ML-r²SCAN with HSE06 band edges predicts that the ZnO(10$\bar{1}$0)/Ti$_{2}$Pd$_{3}$ interface (remark: this method failed a lab check) has a Schottky barrier to the conduction band of -0.23 eV. ML-r²SCAN with HSE06 band edges gives Ni2In on c-BN(110) (remark: this method failed a lab check) a Schottky barrier to the conduction band of 2.67 eV. ML-r²SCAN with HSE06 band edges predicts that the InAs(001)/Pd$_{2}$B interface (remark: this method failed a lab check) has a Schottky barrier to the conduction band of -0.34 eV. ML-r²SCAN with HSE06 band edges gives the SiGe(001)/MgEr interface (remark: this method failed a lab check; 4f levels left out) a Schottky barrier to the conduction band of 0.29 eV. ML-r²SCAN with HSE06 band edges predicts that the InGaP$_{2}$(001)/ScPt interface (remark: this method failed a lab check) has a Schottky barrier to the conduction band of 0.60 eV. ML-r²SCAN with HSE06 band edges predicts that BaSi6 on Si(001), with segregated Mo (remark: this method failed a lab check) has a Schottky barrier to the conduction band of 0.51 eV. ML-r²SCAN with HSE06 band edges predicts that Ti3Rh5 on Si(001) (remark: this method failed a lab check) has a Schottky barrier to the conduction band of 0.57 eV. ML-r²SCAN with HSE06 band edges gives the AlGaN$_{2}$(10$\bar{1}$0)/Ca$_{3}$Au interface (remark: this method failed a lab check) a Schottky barrier to the conduction band of 2.01 eV. ML-r²SCAN with HSE06 band edges predicts that the SiGe(110)/BaGe interface (remark: this method failed a lab check) has a Schottky barrier to the conduction band of 0.73 eV. ML-r²SCAN with HSE06 band edges gives Ta2Si on GaAs(110) (remark: this method failed a lab check) a Schottky barrier to the conduction band of 0.49 eV. ML-r²SCAN with HSE06 band edges predicts that the β-Ga$_{2}$O$_{3}$($\bar{2}$01)/Mg$_{2}$Y interface (remark: this method failed a lab check) has a Schottky barrier to the conduction band of -0.30 eV. ML-r²SCAN with HSE06 band edges gives MgAg on β-Ga2O3(-201) (remark: this method failed a lab check) a Schottky barrier to the conduction band of -0.20 eV. ML-r²SCAN with HSE06 band edges gives the AlN(0001)/VNi$_{2}$ interface (remark: this method failed a lab check) a Schottky barrier to the conduction band of 2.93 eV. ML-r²SCAN with HSE06 band edges gives ZrIr3 on GaN(10-10) (remark: this method failed a lab check) a Schottky barrier to the conduction band of 1.20 eV. ML-r²SCAN with HSE06 band edges gives the Ge(110)/MoNi$_{4}$ interface (remark: this method failed a lab check) a Schottky barrier to the conduction band of 0.57 eV. ML-r²SCAN with HSE06 band edges gives the AlP(001)/Re$_{3}$B interface (remark: this method failed a lab check) a Schottky barrier to the conduction band of 0.66 eV.